Surrogate-model predictions

With ML-estimated HSE06 hybrid DFT, we obtain for an Ag$_{Hf}$-Al$_{Hf}$ pair in ferroelectric orthorhombic hafnium dioxide (remark: shallow levels aren't counted) a (0/−1) charge transition level above the VBM of 0.99 eV.